Estimates, from a fitted model

ML-estimated bandgap [eV]
SiClO | 5.97
RbKS | 2.85
SiAgHgCuS4 | 1.86
SrBiPCl2 | 1.36
RbEr2Ag3S5 (Cmcm) | 2.40
Tl0.75In0.8Sn0.25Se2 | 1.70
BaAgAuMnS4 | 1.29
Cu0.55Ga0.22Ge0.78S2 | 2.04
Cd0.9Zn0.1HgOCl | 2.65
In0.45Ga1.55HgSe4 | 1.86
ZnSe3Fe2 (Pnma) | 0.98
ICl0.85Br0.15 | 1.79
Y3Mo(BrO2)3 | 2.81
Cu0.635Al0.248Ga0.372Ge0.375S2 | 2.39
K2Mg3GeAs4 | 1.34
TmKSe4 | 1.69
BiSBr0.87I0.13 | 1.80
RbPbCO3F | 4.30
Lu0.3Y1.7Na0.3O2.92 | 5.87
CrAg13Ge3S16 | 1.46
Mg2AlAgTe4 | 2.45
HgSc2Te4 | 0.45
In0.94Sc0.06SePrO2 | 2.18
Fe2H8C2S4N8Ge7 | 2.34